Neural-network predictions for possibly hypothetical materials (not calculations):

At the ML-DFT (r2SCAN) level, Hf at infinite dilution in Al (P6_3/mmc, #194) shows a dissolution energy from the elemental solute of -1.00 eV.
At the ML-r2SCAN+rVV10 level, Cl4H14NORhSi11U (P-1, #2) shows a hole effective mass of 13.6 m_0.